Estimates for ideal, clean interfaces

Within estimated r2SCAN+rVV10, Pm-3n Cr3Si(110) on Cmcm BaPd(010) is found to have a separation work of 2.05 J m-2.

Within estimated r2SCAN+rVV10, a bismuth ferrite (11-20)/Bi2Al4O9 (100) junction is found to have a separation work of 0.71 J m-2.

Within estimated r2SCAN+rVV10, a hexagonal niobium nitride (10-10)/sodium antimonide (10-10) junction (remark: this method failed a lab check: work of separation) is found to have a separation work of 0.71 J m-2.

a titanium silicon carbide (0001)/YAg (111) junction was studied in estimated r2SCAN+rVV10, where its separation work equals 3.08 J m-2.

Within estimated r2SCAN+rVV10, an erbium (10-10)/CaZn2P2 (0001) junction (remark: this method failed a lab check: work of separation) is found to have a separation work of 2.36 J m-2.

a copper (111)/BaAg2 (121) junction was studied in estimated r2SCAN+rVV10, where its separation work equals 1.94 J m-2.

Fm-3m NbN(100) on P42/mmc PtS(001) was studied in estimated r2SCAN+rVV10 (remark: this method failed a lab check: work of separation), where its separation work equals 1.14 J m-2.

Within estimated r2SCAN+rVV10, a ScPt (110)/zinc (0001) junction is found to have a separation work of 2.07 J m-2.

Within estimated r2SCAN+rVV10, an yttrium dihydride (110)/molybdenum monocarbide (11-20) junction is found to have a separation work of 3.4 J m-2.

Within estimated r2SCAN+rVV10, a tungsten monoboride (001)/scandium monosulfide (100) junction is found to have a separation work of 2.12 J m-2.

I41/amd YSi2(103) on P3121 IrGe4(10-10) was studied in estimated r2SCAN+rVV10, where its separation work equals 1.78 J m-2.

an YGa2 (0001)/titanium dioxide (101) [I41/amd] junction was studied in estimated r2SCAN+rVV10 (remark: this method failed a lab check: work of separation), where its separation work equals 2.51 J m-2.

cerium (111) on a tantalum hemicarbide (0001) (anti-CdI2 structure) substrate was studied in estimated r2SCAN+rVV10 (remark: this method has passed no lab check, and failed one on pairs that react), where its ideal work of separation (W_sep) equals 3.61 J m-2.

Within estimated r2SCAN+rVV10, an yttrium tetraboride (001)/Ca2ZnN2 (001) junction (remark: this method failed a lab check: work of separation) is found to have a separation work of 3.49 J m-2.

a CaPtO3 (010)/hafnium disulfide (0001) junction was studied in estimated r2SCAN+rVV10, where its separation work equals 1.04 J m-2.

a hafnium (10-11)/iron diarsenide (010) junction was studied in estimated r2SCAN+rVV10 (remark: this method failed a lab check: work of separation), where its separation work equals 3.35 J m-2.

a Ta3B2 (110)/CuAl (001) junction was studied in estimated r2SCAN+rVV10, where its separation work equals 3.82 J m-2.

Within estimated r2SCAN+rVV10, a PaIr3 (100)/yttrium phosphide (100) junction is found to have a separation work of 3.88 J m-2.

Within estimated r2SCAN+rVV10, a potassium tetrafluoroaluminate (001)/osmium monosilicide (100) junction is found to have a separation work of 0.36 J m-2.

P6/mmm MgB2(10-11) on I4/mmm OsAl2(001) was studied in estimated r2SCAN+rVV10 (remark: this method failed a lab check: work of separation), where its separation work equals 2.32 J m-2.

Within estimated r2SCAN+rVV10, magnesium (0001) on a tantalum nitride (001) (rock salt structure) substrate (remark: this method has passed no lab check, and failed one on pairs that react) is found to have an ideal work of separation (W_sep) of 1.39 J m-2.

Within estimated r2SCAN+rVV10, a Mo5Ge3 (101)/niobium gallium carbide (0001) junction is found to have a separation work of 4.45 J m-2.

a zirconium carbide (100)/titanium disilicide (111) [Fddd] junction was studied in estimated r2SCAN+rVV10, where its separation work equals 2.42 J m-2.

Within estimated r2SCAN+rVV10, a rhodium silicide (111)/ScNi2 (100) junction is found to have a separation work of 4.22 J m-2.